Properties predicted by machine learning for materials that may not exist (not calculations):

With ML-r2SCAN, we obtain for RbCdP3O9 (Pnma) a ΔE(VB1–VB2) of 0.000 eV.
With ML-r2SCAN+rVV10, we obtain for tetragonal ScCa$_2$O$_3$Br (P4/nmm) a ΔE(VB1–VB2) of 0.000 eV.
With ML-r2SCAN+rVV10, we obtain for Te18H32N8O6PtS4 (P-1) a ΔE(VB1–VB2) of 0.064 eV.
Calculations on orthorhombic SnLi$_3$CsO$_4$ (Imm2) with ML-r2SCAN yield a ΔE(VB1–VB2) of 0.013 eV.
With ML-r2SCAN+rVV10, we obtain for monoclinic SnAl$_2$CdN$_4$ (Pc) a ΔE(VB1–VB2) of 0.010 eV.
Calculations on monoclinic Al$_2$PbI$_2$Br$_2$ (C2/m) with ML-r2SCAN+rVV10 yield a ΔE(VB1–VB2) of 0.618 eV.
With ML-r2SCAN, we obtain for monoclinic VAlNp$_9$O$_{28}$ (C2/m) a ΔE(VB1–VB2) of 0.062 eV.
Calculations on orthorhombic Zn$_3$AlScK$_6$Ge$_3$As$_2$ (Cmcm) with ML-r2SCAN yield a ΔE(VB1–VB2) of 0.115 eV.
Calculations on tetragonal NdOF (P4/nmm) with ML-r2SCAN yield a ΔE(VB1–VB2) of 0.016 eV.
Calculations on tetragonal CaBaSi$_2$B$_4$O$_{12}$ (I4$_1$/a) with ML-r2SCAN yield a ΔE(VB1–VB2) of 0.000 eV.
With ML-r2SCAN, we obtain for triclinic GaK$_3$O$_3$ (P-1) a ΔE(VB1–VB2) of 0.005 eV.
Calculations on KPbScCl6 (P-31c) with ML-r2SCAN+rVV10 yield a ΔE(VB1–VB2) of 0.000 eV.
With ML-r2SCAN, we obtain for rhombohedral Al$_5$YO$_{12}$ (R-3m) a ΔE(VB1–VB2) of 0.004 eV.
Calculations on triclinic Br$_3$AsF$_6$ (P-1) with ML-r2SCAN+rVV10 yield a ΔE(VB1–VB2) of 0.077 eV.
With ML-r2SCAN, we obtain for tetragonal ScAgCl$_2$F$_2$ (P4/mmm) a ΔE(VB1–VB2) of 0.057 eV.
Calculations on monoclinic TmO$_2$H$_2$F (P2$_1$/m) with ML-r2SCAN+rVV10 yield a ΔE(VB1–VB2) of 0.245 eV.